# Learned estimates of DFT results for real and hypothetical materials

Formula, Symmetry, Case, Theory, Result
Au4 Fe2 Ir1 Pt5, P4/mmm, -, ML-r2SCAN meta-GGA, energy of the lowest non-ferromagnetic order relative to the ferromagnetic state -11 meV per magnetic atom
Ag1 Cu2 Si1, P2₁/m, -, ML-r2SCAN meta-GGA, solar energy absorption of an opaque layer 34.2 %
Br8 Cs6 Sr1, Fm3̄m, -, ML-r²SCAN+rVV10, cohesive energy (E_coh) 3.30 eV atom⁻¹
In1 Ir1 Pd1, P4/nmm, -, ML-r2SCAN meta-GGA, product of resistivity and mean free path 11.7 ×10⁻¹⁶ Ω m²
La2 S4 Sn1, Pnma, (102) face, ML-r2SCAN meta-GGA, direction-averaged surface stress (tensile positive) 0.30 N/m
B6 Ga5 Ru14 W1 Y3, Cmmm, -, ML-r2SCAN meta-GGA, lowest unscreened intraband plasma energy over electric-field directions 2.08 eV
As1 In3 Se2 Te1, Cm, -, ML-r²SCAN+rVV10 shifted to the HSE06 gap, α at 589 nm (direct transitions only) 5.4 per μm
Al1 Ge3 Ti2, Amm2, -, ML-r2SCAN meta-GGA, B/G ratio 1.34